Surrogate-model predictions for known or invented materials:

When AlAu3Ga (P21/m, #11) is calculated with ML-DFT-r2SCAN, the root mean square (RMS) electron velocity on the Fermi surface is 9.5 ×10⁵ m/s. When amorphous 53Al2O3-17.9B2O3-29.1SiO2 (mol%) is calculated with ML-r2SCAN with HSE06's shift (remark: a learned potential made the glass; this method failed a lab check), the refractive index at a wavelength of 633 nm is 1.597. When Li4Zn3Ge (P4/mmm) is calculated with ML-DFT-r2SCAN, the D_calc is 4.32 g/cm³. When ScUB4Pt4C2 (Fm-3m) is calculated with ML-DFT-r2SCAN, the ε″ (interband, 0.5 eV) is 49.